| Crystal | Functional | Remark | Result |
|---|---|---|---|
| Ca2SnO4(010)/ZrCl2(0001) | ML-r2SCAN+rVV10 with HSE06 band edges | - | valence band offset (Ca2SnO4 relative to ZrCl2) -2.03 eV |
| ZrO2/Ga2AsSb interface | ML-r2SCAN with hybrid band edges | a learned potential made the glass; this method failed a lab check | conduction-edge offset (ZrO2 relative to Ga2AsSb) 1.93 eV |